# Predictions of a model fitted to DFT for known or invented materials

Q: What does ML-r²SCAN give for AgF6LiPb2 (R-3, #148)?
A: The widest phononic band gap is 20 1/cm.

Task: estimate the ML-r²SCAN shifted to the HSE06 gap result for F5FrK2Mg (Immm, #71).
Answer: optical anisotropy Δn in the long-wavelength limit 0.0065

Q: What does ML-r²SCAN shifted to the HSE06 gap give for Cs2LiO4P (C2/m, #12)?
A: The theoretical maximum power conversion efficiency of a 0.5 μm thick solar cell from direct absorption is 0.0 %.

Q: What does ML-r²SCAN+rVV10 give for Ba2NpRb3Se6 (C2/m, #12)?
A: The separation of the two highest valence bands in the VBM spin channel is 0.066 eV.

Q: What does ML-r²SCAN+rVV10 give for CuPd(110) on a TiSi-terminated Ti5Si3(0001) substrate?
A: The interfacial separation is 1.75 Å.

Q: What does ML-r²SCAN give for Cu3VSe2Te2 (Cmm2)?
A: The energy harvesting figure of merit in the optimum orientation is 0.39 GPa.

Task: estimate the ML-r²SCAN shifted to the HSE06 gap result for BiLi2O4 (P-62m, #189).
Answer: coefficient of direct absorption for 589 nm light 0.0 per μm

Q: What does ML-r²SCAN+U give for GaO5Zr2 (C2/c, #15) (at T = 300 K)?
A: The κL is 2.65 W/(m·K).

Task: estimate the ML-HSE06 result for Cs2Se4SnZn (C2/c, #15).
Answer: estimated minimum direct energy gap 2.58 eV

Q: What does ML-r²SCAN give for Ag3GeLa9N2(110) (Pm-3m, #221)?
A: The isotropic part of the surface stress tensor (positive for tension) is 1.02 N/m.

Q: What does ML-r²SCAN give for F6PbRbTl (P312, #149)?
A: The basal-plane hole effective mass is 7.5 mₑ.

Task: estimate the ML-r²SCAN result for GaIr2LaTi (I4/mmm, #139).
Answer: interband ε2 averaged over 800–2500 nm 30.0